Task: estimate the ML-r2SCAN result for orthorhombic SrSc<sub>4</sub>InON<sub>2</sub> (Cmcm).
Answer: estimated bandgap energy 0.00 eV

Task: estimate the ML-r2SCAN result for Hf3Sn2O7 (P42/mnm).
Answer: estimated bandgap energy 0.00 eV

Q: What does ML-PBEsol give for HoNi2RuB2 (Cmmm) (remark: 4f levels left out)?
A: The estimated bandgap energy is 0.00 eV.

Task: estimate the ML-r2SCAN+rVV10 result for tetragonal Sc<sub>9</sub>As<sub>5</sub>O<sub>5</sub> (P4/n).
Answer: estimated bandgap energy 0.00 eV